ML estimates for real and hypothetical materials (not simulated directly).

compound	space group	system	functional	remark	result
ordered BeZn0.5Hg0.5S2	I-42m	(001) face	ML-r2SCAN+rVV10	-	ionization energy 5.99 eV
YMg6Ag4	P-6m2	(10-11) face	ML-r2SCAN+rVV10	-	work function 3.62 eV
MgAg4HgS4	R3m	-	ML-HSE06	-	electronic permittivity 6.31
Zr5Mn5Pt4S24	P-43m	-	ML-r2SCAN	-	estimated band gap 0.00 eV
La3Ni4Ga2	C2/m	-	ML-r2SCAN	-	plasma frequency 3.03 eV
two-layer As2S3 (bulk space group 2)	-	-	ML-r2SCAN+rVV10	this method failed a lab check	work of separation 0.261 J/m²
a-(WO3)0.6(SiO2)0.4	-	-	ML-r2SCAN+rVV10	a learned potential made the glass	density 4.34 g/cm³
NaTlO2 (10-14) [R-3m] with a Zr2InN (0001) [P63/mmc] overlayer	-	-	ML-r2SCAN+rVV10 with HSE06 band edges	this method failed a lab check	electron barrier -0.55 eV
Sb (0001)–LaScO3 (010) interface	-	-	ML-r2SCAN+rVV10 with HSE06 band edges	-	electron barrier 2.94 eV
GeAg3	I4/mmm	(116) face	ML-r2SCAN	-	work function 4.45 eV
Sc2Hf2O7	Fd-3m	As(Sc) defect	an ML model of the study of a defect (r2SCAN+rVV10, against HSE06's band edges, with one trapped carrier's self-interaction removed)	further charges may be stable	defect's formation energy in mid-gap, under the growth that favours it 1.35 eV
Sc3Co2Ga4	C2/m	(100) face	ML-RPBE	-	adsorption energy of Cl by RPBE -2.31 eV